formula	symmetry	case	method	remark	result
ditantalum nitride (11$\bar{2}$$\bar{1}$) (P$\bar{3}$1m)/magnesium oxide (100) (Fm$\bar{3}$m) interface, coincidence cell 2	-	-	ML-r²SCAN+rVV10	this method failed a lab check	work of separation W$_{sep}$ 1.28 J/m²
Rb$_3$Np$_2$Cu$_{11}$Te$_6$Se$_2$S$_8$	No. 71	-	ML-r²SCAN+rVV10	-	plasma frequency 1.85 eV
InAs$_{1-x}$P$_x$ (x = 0.6875)/ZnSe$_{1-x}$Te$_x$ (x = 0.375) heterostructure grown on MgS$_{0.1875}$Se$_{0.8125}$(001)	-	-	ML-HSE06 + spin-orbit coupling	this method failed a lab check	conduction band offset ΔE$_c$ (positive if lower in InAs$_{0.3125}$P$_{0.6875}$) 0.65 eV
KTlO$_2$	No. 166	interstitial Li atom ($\mathrm{Li_{i}}$)	ML-HSE06	further charges may be stable	trap level E$_t$ − E$_v$ (0/+1) 2.09 eV
β-Al0.25In0.25Ga1.5O3/β-In0.5Ga1.5O3 on β-Ga2O3(001)	-	-	an ML model of a dielectric-dependent hybrid + spin-orbit coupling	this method failed a lab check	conduction band offset ΔE$_c$ (positive if lower in β-Al$_{0.25}$In$_{0.25}$Ga$_{1.5}$O$_3$) -0.35 eV
Bi$_2$InRhO$_6$	No. 62	O vacancy defect ($\mathrm{Vac_{O}}$), growth conditions most conducive to defect formation	ML-r²SCAN with HSE06 band edges	further charges may be stable	ΔH$_f$ (E$_F$ = E$_{VBM}$ + E$_g$/2) 1.66 eV
BaErCuSe$_3$	No. 63	-	ML-r²SCAN and r²SCAN+rVV10	-	static ε$_r$ 14.3
K$_2$BaMnV$_2$O$_8$	No. 147	-	ML-r²SCAN+U	without LO-TO splitting	highest optical phonon frequency at Γ 915 1/cm
MgAg3Al	P4/mmm	-	ML-r²SCAN	-	formation enthalpy -0.09 eV atom⁻¹
HfRu$_2$Se$_6$	No. 12	-	ML-r²SCAN+rVV10	-	predicted band gap 0.00 eV
SrZr$_x$Hf$_{1-x}$O$_3$ (x = 0.75)/K$_{0.5}$Na$_{0.5}$Ta$_{0.5}$Nb$_{0.5}$O$_3$ heterostructure grown on Ba$_{0.5}$Ca$_{0.5}$ZrO$_3$(001)	-	-	an ML model of a dielectric-dependent hybrid + spin-orbit coupling	this method failed a lab check	conduction band offset ΔE$_c$ (positive if lower in SrZr$_{0.75}$Hf$_{0.25}$O$_3$) -2.21 eV
Ti$_3$Nb$_4$Rh$_9$S$_{24}$O$_8$	No. 10	-	ML-r²SCAN+U	-	bulk modulus B 84 GPa